Estimated by a model fitted to DFT

The P-Pt pair (P(C)–Pt(Si)) in 4H-carborundum in P6₃mc was studied in surrogate HSE06, where its binding energy (positive if they attract) (Fermi level at the valence band's top) equals 0.13 eV. Within ML-predicted HSE06, the C-Re pair (C(Si)–Re(Si)) in β-trisilicon tetranitride in P6₃/m is found to have a binding energy (positive if they attract) (C_Si(0) + Re_Si(+1) → C_Si–Re_Si(+1)) of 0.66 eV. Within ML-r²SCAN, As diffusing interstitially in corundum aluminium oxide in R3̄c (+1 charge state) is found to have a migration barrier of 2.17 eV. Within ML-predicted HSE06, the Ta-Fe pair (Ta(Hf)–Feᵢ) in monoclinic hafnium dioxide in P2₁/c (remark: shallow levels aren't counted) is found to have a transition level above valence band (-1/-2) of 5.54 eV. C on O's site next to interstitial Cr in α-quartz SiO2 in P3221 was studied in ML-HSE06, where its binding energy (positive if they attract) (C_O(-2) + Cr_i(0) → C_O–Cr_i(-2)) equals 1.28 eV. Within surrogate r²SCAN, Ge migration by the interstitial mechanism in Cu2O in Pn-3m (cuprite, charge +4) is found to have a migration barrier of 0.93 eV. A pair made of a substitutional P atom and vanadium in an interstitial position in elemental silicon was studied in estimated HSE06 (remark: shallow levels aren't counted), where its transition level above valence band (+1/0) equals 0.82 eV. A pair made of H in an interstitial position and vanadium in an interstitial position in rutile stannic oxide in P4₂/mnm was studied in estimated HSE06 (remark: shallow levels aren't counted), where its transition level above valence band (+1/0) equals 2.67 eV.